Surrogate-model predictions

compound & theory & work of separation W$_{sep}$ [J/m²] \\
\hline
Ir$_{3}$Si (001)/TiB$_{2}$ (0001) interface & ML-predicted r2SCAN+rVV10 & 7.2 \\